Estimates, from a fitted model

# ML-estimated transverse sound speed [m/s]; ML-estimated compression modulus [GPa]; ML-estimated average atomic volume [Å³ per atom]; ML-estimated shear modulus [GPa]; ML-estimated melting point [K]
Lu4O12Sn3 | 3237, 191, 12.34, 89, 2325
Ru3Pd2 | 3145, 252, 14.00, 117, 1893